Within ML-DFT (r2SCAN), In2Se (space group P-3m1, trigonal) is found to have a Debye temperature of 183 K.

a film of Pd4S(100) (P-42_1c) on Cu(100) (Fm-3m), lattice match 2 was studied in ML-r2SCAN+rVV10, where its Φ(Pd4S) − Φ(Cu) equals 0.31 eV.

Sr3CaYP4Au5 (space group Cmcm, orthorhombic) was studied in ML-DFT (r2SCAN), where its ε2^inter(0.5 eV) equals 12.5.

Within ML-r2SCAN + SOC, RbNaMnH9 (space group Pnma, orthorhombic) is found to have a spin-splitting parameter α of the valence band of 0.0000 eV Å.

Within ML-r2SCAN+U, Hf3VPd2O9 (space group P2_1/c, monoclinic) is found to have a C33 of 292 GPa.

Within ML-r2SCAN+rVV10 shifted to the HSE06 gap, C6H7O3F (space group P1, triclinic) is found to have a lowest photon energy with direct absorption coefficient α_dir ≥ 1 μm⁻¹ of 5.58 eV.

Within ML-r2SCAN+rVV10 shifted to the HSE06 gap, In2Ta3Cl9 (space group R-3m) is found to have a n(0) of 2.44.

Sr3La3Cu2Ag2As8Au4 (space group Pm, monoclinic) was studied in ML-DFT (r2SCAN), where its ωp,min equals 0.91 eV.

NaSrYBr6 (space group P-31c, trigonal) was studied in ML-r2SCAN+rVV10 shifted to the HSE06 gap, where its lowest photon energy with direct absorption coefficient α_dir ≥ 1 μm⁻¹ equals 5.62 eV.

BaY2CoO5 (space group Pnma) was studied in ML-r2SCAN+U shifted to the HSE06 gap, where its long-wavelength birefringence equals 0.0268.

Within ML-r2SCAN, against HSE06's band edges, interstitial Au in HfGeO4 (space group I41/a) is found to have a trap depth of the deepest defect level, relative to the nearest band edge of 2.19 eV.

Within ML-DFT (r2SCAN), Y2Ru2Ga2C (space group C2/m) is found to have a C33 of 178 GPa.